According to ML-r²SCAN, a neutral W vacancy defect (Vac_W) in Ga3W (space group Fm-3m, #225) (W-rich growth conditions) has a ΔEf without atomic relaxation of 0.59 eV.